compound; theory; Ec − EF at the interface [eV]
Ni(001) on ZnO(10−10) (wurtzite structure); ML-r²SCAN+rVV10 with HSE06 band edges; 0.2
CuPd(110)–LaGaO3(120) interface; ML-r²SCAN+rVV10 with HSE06 band edges; 2.8
TiN(001) on LaOBr(001) (matlockite structure); ML-r²SCAN+rVV10 with HSE06 band edges; 0.5
Ru(0001)–β-gallia-type Ga2O3(010) interface; ML-r²SCAN+rVV10 with HSE06 band edges; 1.1
Tl(0001)–Zr-terminated CaZrO3(010) interface; ML-r²SCAN+rVV10 with HSE06 band edges; 2.0
Sn(100)–Y2O3(110) interface; ML-r²SCAN+rVV10 with HSE06 band edges; 2.1
Cu(111)–rutile-type TiO2(100) interface; ML-r²SCAN+rVV10 with HSE06 band edges; 0.3
Au(111) on CaZrO3(001) (orthorhombic perovskite structure); ML-r²SCAN+rVV10 with HSE06 band edges; 2.7
Y(0001)–LiAlO2(100) interface; ML-r²SCAN+rVV10 with HSE06 band edges; 1.3
Pd(111) on CaWO4(001) (scheelite structure); ML-r²SCAN+rVV10 with HSE06 band edges; 1.8
Cu(111)–Zr-terminated SrZrO3(101) interface; ML-r²SCAN+rVV10 with HSE06 band edges; 2.1
Ru(0001) on BaWO4(001) (scheelite structure); ML-r²SCAN+rVV10 with HSE06 band edges; 2.0
Cd(0001)–ZrSiO4(101) interface; ML-r²SCAN+rVV10 with HSE06 band edges; 2.6
Ti(0001)–KBr(110) interface; ML-r²SCAN+rVV10 with HSE06 band edges; 0.9
Ag(111)–LiCl(001) interface; ML-r²SCAN+rVV10 with HSE06 band edges; 3.9
Os(0001) on SrF2(111) (fluorite structure); ML-r²SCAN+rVV10 with HSE06 band edges; 3.8
Ni(001) on LiYF4(101) (scheelite structure); ML-r²SCAN+rVV10 with HSE06 band edges; 4.1
Cu(111)–Si2N2O(010) interface; ML-r²SCAN+rVV10 with HSE06 band edges; 4.2
Ta(110) on NaF(001) (rock salt structure); ML-r²SCAN+rVV10 with HSE06 band edges; 2.3
Cu(111)–LiTaO3(11−20) interface; ML-r²SCAN+rVV10 with HSE06 band edges; 1.3
Ag(111)–La2SiO5(100) interface; ML-r²SCAN+rVV10 with HSE06 band edges; 3.1
Ag(111)–Nb2O5(100) interface; ML-r²SCAN+rVV10 with HSE06 band edges; 0.3
Tl(0001)–K-terminated KMgF3(001) interface; ML-r²SCAN+rVV10 with HSE06 band edges; 4.6
V(110)–PbWO4(001) interface; ML-r²SCAN+rVV10 with HSE06 band edges; 1.2